Estimates for ideal, clean interfaces

Im-3m Mo(100) on P-421m AgYTe2(100) | ML-estimated r2SCAN+rVV10 (remark: this method failed a lab check: work of separation) | interface separation energy 2.18 J/m²
YInO3(10-10) deposited on CaPtO3(011) | ML-estimated r2SCAN+rVV10 | interface separation energy 1.46 J/m²
UO3(110) deposited on Rb2O(111) | ML-estimated r2SCAN+rVV10 | interface separation energy 0.77 J/m²
Ru(10-11) deposited on CdAs2(100) | ML-estimated r2SCAN+rVV10 (remark: this method failed a lab check: work of separation) | interface separation energy 2.52 J/m²